Approximate values from a learned model for real and hypothetical materials (not first-principles results):

ML-r2SCAN+rVV10 with HSE06 band edges predicts that P42/mnm IrO2(100) on F-43m GaSb(100) (remark: this method failed a lab check) has a barrier height ΦBn of 0.71 eV.
ML-r2SCAN+rVV10 with HSE06 band edges predicts that Fm-3m NbN(100) on F-43m K2AgSb(110) (remark: this method failed a lab check) has a barrier height ΦBn of 0.46 eV.